Machine-learning estimates, not calculations

* interface between AgMg(110) and OsO₂(110) (rutile type): ML-estimated r2SCAN+rVV10 (remark: this method has passed no lab check, and failed one on pairs that react) work of separation 2.44 J m⁻²